Estimates, from a fitted model

Columns: ML-estimated melting temperature [kelvin]; ML-estimated heat of formation [eV/atom]; ML-estimated thermal conductivity k [W/(cm K)]; ML-estimated highest phonon frequency [cm⁻¹]
Nd26Ge9W8: 1487 -0.39 0.0126 204
RbHoBr4: 964 -2.1 0.0067 191
selenium(IV) fluoride (P212121): 254 -1.7 0.0128 750
BeNi2Bi2As2: 975 -0.21 0.127 460
Ga3HgGeP5: 1228 -0.33 0.0491 401
BePt: 2059 -0.71 0.67 492
TeRhYb (P-62m): 1714 -1.1 0.0378 178
RbBaF3: 1299 -3.6 0.0189 288
YbNi (Pm-3m): 1223 -0.34 0.259 168
KNa3NiBiH9: 628 -0.19 0.0126 1718
MnPtBi: 1197 -0.34 0.138 179
ZnI4: 446 -0.40 0.0089 203
I2O7: 465 -0.14 0.056 910
Ta3.3Sb0.7: 2306 -0.15 0.093 219
YbBi3: 992 -0.49 0.155 123
AlSbSe3: 936 -0.62 0.0098 381